Surrogate-model predictions

formula & system & functional & remark & result \\
\hline
hafnon (HfSiO₄) & C at the Si position paired with P at the Hf position & ML-HSE06 & shallow levels aren't counted & transition level ε(3−/5−) measured from the VBM 6.49 eV \\
h-BN & P at the B position paired with Sr at the B position & estimated HSE06 & shallow levels aren't counted & transition level ε(+/0) measured from the VBM 3.72 eV \\